Estimates for ideal, clean interfaces

crystal & theory & remark & result \\
\hline
P$\bar{3}$m1 ZrTe$_2$(0001)/F$\bar{4}$3m SiGe(110) interface & surrogate r2SCAN+rVV10 & this method failed a lab check: work of separation & separation work 0.39 J/m^2 \\
P6/mmm MgB2(10-10) on I4/mcm Mo2B(211) & surrogate r2SCAN+rVV10 & - & separation work 5.24 J/m^2 \\
I4/mcm Fe$_2$B(001)/Fm$\bar{3}$m TbAs(100) interface & surrogate r2SCAN+rVV10 & - & separation work 2.55 J/m^2 \\
Pm$\bar{3}$m NbO(110)/Fd$\bar{3}$m Fe$_3$O$_4$(110) interface & surrogate r2SCAN+rVV10 & - & separation work 4.17 J/m^2 \\
P42/nmc ZrO2(001) on Fd-3m Ge(111) & surrogate r2SCAN+rVV10 & - & separation work 0.8 J/m^2 \\
Pm$\bar{3}$m Sc$_3$InN(100)/Ia$\bar{3}$ Sc$_2$O$_3$(100) interface & surrogate r2SCAN+rVV10 & this method failed a lab check: work of separation & separation work 1.65 J/m^2 \\
P$\bar{3}$m1 Co$_2$AlSi$_2$(11$\bar{2}$0)/Fm$\bar{3}$m SrSe(100) interface & surrogate r2SCAN+rVV10 & this method failed a lab check: work of separation & separation work 0.79 J/m^2 \\
Fd$\bar{3}$m Si(100)/P$\bar{4}$m2 InGaAs$_2$(001) [zincblende (100)] interface & surrogate r2SCAN+rVV10 & - & separation work 1.84 J/m^2 \\
Imma BaAg2(121) on P63/mmc MoTe2(0001) & surrogate r2SCAN+rVV10 & this method failed a lab check: work of separation & separation work 0.79 J/m^2 \\
Pnma TiB(001)/F$\bar{4}$3m BN(110) interface & surrogate r2SCAN+rVV10 & this method failed a lab check: work of separation & separation work 2.09 J/m^2 \\
Fm$\bar{3}$m PaN(111)/P4/mmm CoPt(001) interface & surrogate r2SCAN+rVV10 & - & separation work 6.08 J/m^2 \\
Pm$\bar{3}$n Mo$_3$Si(100)/C2/m Nb$_2$Se(001) interface & surrogate r2SCAN+rVV10 & - & separation work 2.19 J/m^2 \\
LaAlO$_3$(10$\bar{1}$4)/Al(111) interface & surrogate r2SCAN+rVV10 & this method failed a lab check: a work of adhesion's change between two substrates & ideal work of separation (W$_{sep}$) 1.25 J/m^2 \\
P6/mmm YbSi$_2$(11$\bar{2}$0)/Fm$\bar{3}$m NdSe(100) interface & surrogate r2SCAN+rVV10 & - & separation work 1.32 J/m^2 \\
R3m CsGeI$_3$(11$\bar{2}$0)/Imma Zn$_2$SnO$_4$(010) [spinel (110)] interface & surrogate r2SCAN+rVV10 & - & separation work 0.49 J/m^2 \\